Within ML-DFT-HSE06, the Ge3P4(110) surface (P-43m, No. 215) (from the bulk band edges) is found to have an ionization potential of 5.41 eV.
Within ML-r2SCAN+rVV10, the LaNaSe2(10-11) surface (R-3m, No. 166) (from the bulk band edges) is found to have an ionization potential of 5.30 eV.
Within ML-DFT-HSE06, the (11-1) facet of copper(II) pyroarsenate (Cu2As2O7) (C2/m, No. 12) (from the bulk band edges) is found to have an ionization potential of 8.82 eV.
The (10-2) surface of Nd2(SeS3)3 (P21/c) (from the bulk band edges) was studied in ML-DFT-r2SCAN (remark: 4f levels left out), where its ionization potential equals 5.80 eV.